Machine-learning estimates, not calculations

1. potassium oxide (111) on top of RbHoS2(10-14): estimated r2SCAN+rVV10 work of separation (WoS) 0.48 J/m2